SrOH glass (atomic ratio Sr:O:H = 34:15:51, 1.826 g/cc) | ML-r2SCAN+rVV10 (remark: a learned potential made the glass) | formation energy -1.4 eV/atom
WSi glass (atomic ratio W:Si = 86:14) | ML-r2SCAN (remark: a learned potential made the glass) | formation energy 0.3 eV/atom
SiCN:H glass (18 at.% Si, 8 at.% C, 7 at.% N and 67 at.% H, 1.844 g/cc) | ML-r2SCAN+rVV10 (remark: a learned potential made the glass) | formation energy -0.2 eV/atom
GeTeSe glass (atomic ratio Ge:Te:Se = 46:29:25) | ML-r2SCAN+rVV10 (remark: a learned potential made the glass) | formation energy 0.0 eV/atom
Si–Sr–O–N glass (28.5 at.% Si, 11.1 at.% Sr, 45.3 at.% O and 15.1 at.% N) | ML-r2SCAN+rVV10 (remark: a learned potential made the glass) | formation energy -2.6 eV/atom
La–Hf–Te–O glass (18.2 at.% La, 16.7 at.% Hf, 1.5 at.% Te and 63.6 at.% O) | ML-r2SCAN+rVV10 (remark: a learned potential made the glass) | formation energy -3.7 eV/atom
GaBH glass (atomic ratio Ga:B:H = 21:58:21, 2.270 g/cc) | ML-r2SCAN+rVV10 (remark: a learned potential made the glass) | formation energy 0.2 eV/atom
Hf–Si–Nb–O glass (22.7 at.% Hf, 7.6 at.% Si, 2.6 at.% Nb and 67.1 at.% O) | ML-r2SCAN+rVV10 (remark: a learned potential made the glass) | formation energy -3.5 eV/atom
GeSbTeS glass (atomic ratio Ge:Sb:Te:S = 21:13:56:10) | ML-r2SCAN+rVV10 (remark: a learned potential made the glass) | formation energy 0.0 eV/atom
AsSeS glass (atomic ratio As:Se:S = 9:84:7) | ML-r2SCAN+rVV10 (remark: a learned potential made the glass) | formation energy 0.1 eV/atom
SnTeSe glass (atomic ratio Sn:Te:Se = 24:46:30) | ML-r2SCAN+rVV10 (remark: a learned potential made the glass) | formation energy -0.1 eV/atom
amorphous Nb52Fe35Ta13 | ML-r2SCAN (remark: a learned potential made the glass) | formation energy 0.2 eV/atom
amorphous B80K20 oxide | ML-r2SCAN+rVV10 (remark: a learned potential made the glass) | formation energy -2.5 eV/atom
Zn–Al–Sn–O glass (34.7 at.% Zn, 8.3 at.% Al, 3.2 at.% Sn and 53.7 at.% O) | ML-r2SCAN+rVV10 (remark: a learned potential made the glass) | formation energy -1.9 eV/atom
amorphous Zr44Si31Se25 | ML-r2SCAN+rVV10 (remark: a learned potential made the glass) | formation energy -0.9 eV/atom
amorphous Sb87Sn7Al6 oxide | ML-r2SCAN+rVV10 (remark: a learned potential made the glass) | formation energy -1.5 eV/atom
amorphous C84H16 at 2.310 g/cm³ | ML-r2SCAN+rVV10 (remark: a learned potential made the glass) | formation energy 0.4 eV/atom
AlAsTeSe glass (atomic ratio Al:As:Te:Se = 32:30:26:12) | ML-r2SCAN+rVV10 (remark: a learned potential made the glass) | formation energy -0.4 eV/atom
amorphous Sb29As20Te51 | ML-r2SCAN+rVV10 (remark: a learned potential made the glass) | formation energy 0.1 eV/atom
GaAsSbTe glass (atomic ratio Ga:As:Sb:Te = 8:13:29:50) | ML-r2SCAN+rVV10 (remark: a learned potential made the glass) | formation energy 0.0 eV/atom
Hf–Lu–B–O–N glass (28.2 at.% Hf, 7.1 at.% Lu, 3.9 at.% B, 36.5 at.% O and 24.3 at.% N) | ML-r2SCAN+rVV10 (remark: a learned potential made the glass) | formation energy -2.8 eV/atom
HfCoFe glass (atomic ratio Hf:Co:Fe = 43:41:16) | ML-r2SCAN (remark: a learned potential made the glass) | formation energy -0.1 eV/atom
amorphous Zr71Nb29 oxide | ML-r2SCAN+rVV10 (remark: a learned potential made the glass) | formation energy -3.4 eV/atom
AgSiSbSe glass (atomic ratio Ag:Si:Sb:Se = 22:6:9:63) | ML-r2SCAN+rVV10 (remark: a learned potential made the glass) | formation energy -0.1 eV/atom
FeCoPC glass (atomic ratio Fe:Co:P:C = 72:8:16:4) | ML-r2SCAN (remark: a learned potential made the glass) | formation energy 0.0 eV/atom
WAl glass (atomic ratio W:Al = 63:37) | ML-r2SCAN (remark: a learned potential made the glass) | formation energy 0.2 eV/atom
amorphous Al37Ti42Ni21 | ML-r2SCAN (remark: a learned potential made the glass) | formation energy -0.3 eV/atom
Te–Ta–Ti–O–N glass (24 at.% Te, 8.4 at.% Ta, 5.7 at.% Ti, 24.8 at.% O and 37.1 at.% N) | ML-r2SCAN+rVV10 (remark: a learned potential made the glass) | formation energy -1.1 eV/atom
B–Y–Al–O–N glass (22.5 at.% B, 10.9 at.% Y, 8.3 at.% Al, 49.5 at.% O and 8.7 at.% N) | ML-r2SCAN+rVV10 (remark: a learned potential made the glass) | formation energy -2.8 eV/atom
Si–B–O–N glass (21.2 at.% Si, 17.3 at.% B, 48 at.% O and 13.5 at.% N) | ML-r2SCAN+rVV10 (remark: a learned potential made the glass) | formation energy -2.3 eV/atom
SbBS glass (atomic ratio Sb:B:S = 29:35:36) | ML-r2SCAN+rVV10 (remark: a learned potential made the glass) | formation energy -0.3 eV/atom
Hf25.7Ge7.7O66.7 glass | ML-r2SCAN+rVV10 (remark: a learned potential made the glass) | formation energy -3.3 eV/atom